According to ML-r²SCAN, Sr2RuGa3 (P4mm, no. 99) has an estimated band gap of 0.00 eV. According to ML-r²SCAN, B dissolved in Al at 900 K has a free energy of segregation to grain boundaries of -0.75 eV. At the ML-r²SCAN level, amorphous Y62Ta15Si14Ti9 oxide (remark: a learned potential made the glass) shows a formation energy of -3.44 eV/atom. According to ML-r2SCAN+rVV10, Ga2BH9O9 (P-42m) has a bulk modulus of 60 GPa.